1. monoclinic F₅K₂OV in Cm: ML-HSE06 hybrid DFT predicted E_gap 4.95 eV
2. CsSb2Se4 in P-1: ML-DD-RSH-CAM with spin-orbit coupling predicted E_gap 1.68 eV